ScInP$_{2}$PtSO$_{14}$ (Cc) was studied in ML-r2SCAN+SOC, where its r²SCAN energy gap with spin-orbit interaction equals 2.16 eV.

K2Rb3Al2Ge3O10 (Pccm) was studied in ML-r2SCAN shifted to the HSE06 gap, where its lowest photon energy with direct absorption coefficient α$_{dir}$ ≥ 10 μm⁻¹ equals 4.89 eV.

Zn$_{13}$Pt$_{4}$PbAu$_{2}$ (Pnma) was studied in ML-r2SCAN, where its maximum plasma frequency equals 5.89 eV.

Within ML-r2SCAN+rVV10, Ni$_{6}$SbTe$_{2}$As$_{2}$P$_{4}$S$_{3}$ (P2$_{1}$/m) is found to have an energy of the lowest-lying plasmon of 19.7 eV.

Mg$_{15}$TaTe$_{12}$Se$_{5}$ (P3m1) was studied in ML-r2SCAN and r2SCAN+rVV10, where its highest LO frequency of the IR-active modes equals 334 cm-1.

Within ML-r2SCAN+rVV10, Nd$_{2}$Zn$_{3}$P$_{8}$O$_{20}$ (P2$_{1}$/c) (300 K) is found to have a κ-weighted median phonon relaxation time of 9.0 ps.

Within ML-r2SCAN, Mg$_{2}$Sc$_{8}$Ni$_{3}$Ir$_{2}$Ru (111) (Cmm2) is found to have an isotropic part of the surface stress tensor (positive for tension) of 1.41 N/m.

Within ML-r2SCAN, PbSi$_{4}$O$_{9}$ (C2) is found to have a highest electromechanical coupling constant K² (thickness mode) of 6.39 %.